These calculated values have been blurred a little, so none is exact

approximate HSE gives a defect pair of a substitutional Lu impurity at the Hf site and a F interstitial (Lu_{Hf}–F_{i}) in monoclinic hafnia [P2_1/c] (remark: Lu_Hf–F_i(0) can rearrange into a lower defect; the host may rearrange around Lu_Hf–F_i(0); Lu_Hf–F_i can rearrange into a lower defect; F_i(+1) can rearrange into a lower defect; F_i can rearrange into a lower defect) a binding energy (positive if they attract) (Lu_Hf(-1) + F_i(+1) → Lu_Hf–F_i(0)) of 0.76 eV.